Estimated by a model fitted to DFT

[ML-estimated HSE06] bulk 2H-WS2, one Se atom in place of a host S atom adjacent to Ni substituting for W: neutral-state association energy = 0.06 eV
[estimated HSE06] wurtzite AlN, nearest-neighbour pair of a single Lu atom replacing Al and S at a site normally held by N: binding energy for E_F pinned at the valence band's top = -0.12 eV
[ML-predicted HSE06] monoclinic HfO2, Hf vacancy and La substituting for Hf on neighbouring sites: binding energy of the neutral pair = 1.35 eV
[ML-estimated HSE06] cuprite Cu2O, N on O's site next to interstitial K: binding energy of the +1 complex = 0.21 eV
[ML-predicted HSE06] 4H-SiC, one Al atom in place of a host Si atom adjacent to an interstitial F atom: binding energy at E_F = mid-gap = -0.22 eV
[ML-estimated HSE06] hafnon, HfSiO4, nearest-neighbor pair of a C_i interstitial and a C_Si substitution: binding energy evaluated at the conduction band's bottom = -0.35 eV
[surrogate HSE06] α-quartz SiO2, substitutional Te on the O sublattice next to a Na_i interstitial: complex binding energy, Te_O(+2) + Na_i(+1) → Te_O–Na_i(+3) = -1.33 eV
[ML-HSE06] beta-Si3N4 (P63/m), interstitial C atom next to one Zr atom in place of a host Si atom: energy gain upon Zr_Si(0) + C_i(-1) → Zr_Si–C_i(-1) = 1.16 eV
[estimated HSE06] zinc-blende SiGe, first-neighbour pair formed by K on the Si sublattice and a single Na atom replacing Si, an ordered alloy: binding energy, neutral complex from neutral partners = 1.21 eV
[ML-estimated HSE06] baddeleyite (ZrO2), K at an interstitial site adjacent to the Al_Zr substitutional defect: binding energy (positive if they attract) (Al_Zr(-1) + K_i(+1) → Al_Zr–K_i(0)) = 0.97 eV
[ML-predicted HSE06] CuAu-type InGaAs2, single Ga vacancy immediately neighbouring Ge occupying one Ga site, an ordered alloy: reaction energy gain for Ge_Ga(+1) + v_Ga(-2) → Ge_Ga–v_Ga(-1) = 0.62 eV
[ML-predicted HSE06] zinc-blende InP (F-43m), Sn_In-W_In complex: binding energy with the Fermi level at the valence band's top = -0.93 eV
[ML-HSE06] α-Al2O3, complex of C at an O site and S substituting for O: fixed-charge binding energy (q = +6) = 0.47 eV
[surrogate HSE06] zinc-blende ZnSe, B in place of one Zn atom paired with a H interstitial: binding energy associated with B_Zn(+1) + H_i(+1) → B_Zn–H_i(+2) = 0.14 eV
[ML-estimated HSE06] CaF2 (Fm-3m), S_F-V_Ca complex: complex binding energy for total charge -2 = 1.07 eV
[ML-HSE06] β-Ga2O3, Hf occupying one Ga site adjacent to interstitial N: energy released by the reaction Hf_Ga(+1) + N_i(-1) → Hf_Ga–N_i(0) = 1.04 eV
[estimated HSE06] cubic BAs, 1NN complex of a single Mg atom replacing B with the Be-on-B substitution: binding energy of the pair in charge state -2 = -0.49 eV
[surrogate HSE06] wurtzite GaN (P63mc), As on N's site next to interstitial F: binding energy (attraction positive) for As_N(+1) + F_i(+1) + h⁺ → As_N–F_i(+3) = 1.68 eV
[ML-predicted HSE06] ZrSiO4 (I41/amd), F interstitial directly beside one Zn atom in place of a host Si atom: binding energy of the pair in charge state -2 = 0.55 eV
[ML-predicted HSE06] bixbyite In2O3, nearest-neighbor pair of Zn at an In site and Be replacing an In atom: complex binding energy, Be_In(+1) + Zn_In(-1) → Be_In–Zn_In(0) = 1.05 eV
[ML-HSE06] diamond-cubic Ge (Fd-3m), interstitial Na in the first coordination shell of Bi substituting for Ge: neutral binding energy = 0.08 eV
[estimated HSE06] hexagonal La2O3, nearest-neighbour pair of one La atom in place of a host O atom and a single C atom replacing O: reaction energy gain for C_O(-2) + La_O(-1) → C_O–La_O(-3) = 0.53 eV
[ML-estimated HSE06] 2H-MoS2, Al at a site normally held by Mo with Li at an interstitial site as its nearest neighbour: neutral-state association energy = 2.01 eV
[estimated HSE06] InGaZnO4 (P2/m), Sr at a site normally held by Ga as a nearest neighbour of substitutional Sn on the Zn site, an ordered alloy: binding energy evaluated at the conduction band's bottom = 0.68 eV
[surrogate HSE06] zinc-blende GaP, Be on Ga's site next to interstitial P: complex binding energy, Be_Ga(-1) + P_i(+1) → Be_Ga–P_i(0) = 1.1 eV
[ML-HSE06] zincite (ZnO), As_O-Ga_Zn complex: binding energy at E_F = the valence band's top = -0.84 eV
[surrogate HSE06] rutile TiO2, substitutional Ge on the Ti sublattice next to a Fe interstitial: complex binding energy for total charge +3 = 0.17 eV
[surrogate HSE06] HfZrO4 (Pc), La on Zr's site next to Ta on Zr's site, an ordered alloy: binding energy (positive if they attract) (between neutral defects) = 4.23 eV
[ML-HSE06] bromellite (beryllium oxide), vanadium at an interstitial site next to Hf at the Be position: Eb (Fermi level at the valence band maximum, positive = bound) = -2.96 eV
[ML-HSE06] BN (F-43m), complex of Ga in place of one B atom and a vacant B site: pair binding energy at total charge -3 = 0.64 eV
[surrogate HSE06] tetragonal SrTiO3, Re at a Sr site next to a Co_i interstitial: binding energy for all-neutral constituents = 0.99 eV
[surrogate HSE06] ZnTe (F-43m), Cl on Te's site next to interstitial Co: binding energy for all-neutral constituents = 1.53 eV